# Properties predicted by machine learning for possibly hypothetical materials (not simulated directly)

Q: What does ML-r2SCAN with HSE06 band edges give for the Ga–ZnO(000-1) interface (remark: this method failed a lab check)?
A: The n-type barrier height is -0.3 eV.

Q: What does ML-r2SCAN with HSE06 band edges give for PdIn on AlN(000-1) (remark: this method failed a lab check)?
A: The n-type barrier height is 3.7 eV.

Q: What does ML-r2SCAN with HSE06 band edges give for the NiZn–Ga$_{2}$AsSb(110) interface (remark: this method failed a lab check)?
A: The n-type barrier height is 0.1 eV.

Task: estimate the ML-r2SCAN with HSE06 band edges result for the VIr$_{3}$–4H-SiC(000-1) interface (remark: this method failed a lab check).
Answer: n-type barrier height 1.2 eV

Q: What does ML-r2SCAN with HSE06 band edges give for the La$_{2}$Ni$_{3}$–AlGaAs$_{2}$(001) interface (remark: this method failed a lab check)?
A: The n-type barrier height is 0.5 eV.

Q: What does ML-r2SCAN with HSE06 band edges give for TiCu2Al on InAlAs2(001) (remark: this method failed a lab check)?
A: The n-type barrier height is 0.4 eV.

Task: estimate the ML-r2SCAN with HSE06 band edges result for BeAu on ZnS(110) (remark: this method failed a lab check).
Answer: n-type barrier height 1.5 eV

Task: estimate the ML-r2SCAN with HSE06 band edges result for RuSb on Si(001) (remark: this method failed a lab check).
Answer: n-type barrier height 0.5 eV

Task: estimate the ML-r2SCAN with HSE06 band edges result for the RuAl–6H-SiC(0001) interface (remark: this method failed a lab check).
Answer: n-type barrier height 1.4 eV

Q: What does ML-r2SCAN with HSE06 band edges give for TiIr3 on AlGaN2(0001) (remark: this method failed a lab check)?
A: The n-type barrier height is 2.0 eV.

Q: What does ML-r2SCAN with HSE06 band edges give for the PdGa–c-BN(001) interface (remark: this method failed a lab check)?
A: The n-type barrier height is 3.2 eV.

Q: What does ML-r2SCAN with HSE06 band edges give for the Ni–4H-SiC(000-1) interface (remark: this method failed a lab check)?
A: The n-type barrier height is 1.3 eV.

Q: What does ML-r2SCAN with HSE06 band edges give for the ZrIr$_{2}$–c-BN(110) interface (remark: this method failed a lab check)?
A: The n-type barrier height is 2.9 eV.

Task: estimate the ML-r2SCAN with HSE06 band edges result for the RhSb–Si(001) interface (remark: this method failed a lab check).
Answer: n-type barrier height 0.6 eV

Task: estimate the ML-r2SCAN with HSE06 band edges result for Pt3Sn on SiGe(110) (remark: this method failed a lab check).
Answer: n-type barrier height 0.8 eV

Task: estimate the ML-r2SCAN with HSE06 band edges result for Mo3Ge on Si(111) (remark: this method failed a lab check).
Answer: n-type barrier height 0.5 eV

Task: estimate the ML-r2SCAN with HSE06 band edges result for the HfPd$_{3}$–AlGaN$_{2}$(10-10) interface (remark: this method failed a lab check).
Answer: n-type barrier height 1.8 eV

Task: estimate the ML-r2SCAN with HSE06 band edges result for the ErSb–Si(110) interface (remark: this method failed a lab check; 4f levels left out).
Answer: n-type barrier height 0.6 eV

Q: What does ML-r2SCAN with HSE06 band edges give for the Nb$_{3}$Rh–ZnTe(001) interface (remark: this method failed a lab check)?
A: The n-type barrier height is 1.4 eV.

Q: What does ML-r2SCAN with HSE06 band edges give for the ErAu$_{2}$–Si(110) interface (remark: this method failed a lab check; 4f levels left out)?
A: The n-type barrier height is 0.5 eV.

Task: estimate the ML-r2SCAN with HSE06 band edges result for Nb2Se3 on O-terminated diamond(001) (remark: this method failed a lab check).
Answer: n-type barrier height 2.7 eV

Task: estimate the ML-r2SCAN with HSE06 band edges result for the Pt$_{5}$Ga$_{3}$–CdS(0001) interface (remark: this method failed a lab check).
Answer: n-type barrier height 0.4 eV

Q: What does ML-r2SCAN with HSE06 band edges give for the NiSi–GaN(10-10) interface (remark: this method failed a lab check)?
A: The n-type barrier height is 0.8 eV.

Q: What does ML-r2SCAN with HSE06 band edges give for the Hf$_{2}$Pd–diamond(110) interface (remark: this method failed a lab check)?
A: The n-type barrier height is 4.3 eV.